Q: What does ML-PBEsol give for TbCuO2 (terbium copper oxide) (space group P6_3/mmc, hexagonal)?
A: The elastic modulus (E) is 95 GPa.

Q: What does ML-r2SCAN give for ZrMn10FeP8 (zirconium manganese iron phosphide) (space group R-3m, rhombohedral)?
A: The elastic modulus (E) is 204 GPa.

Task: estimate the ML-r2SCAN result for intermetallic ZrCu4Ag (space group F-43m, cubic).
Answer: elastic modulus (E) 181 GPa

Q: What does ML-r2SCAN give for intermetallic CaBaPdAg (space group F-43m, cubic)?
A: The elastic modulus (E) is 39.4 GPa.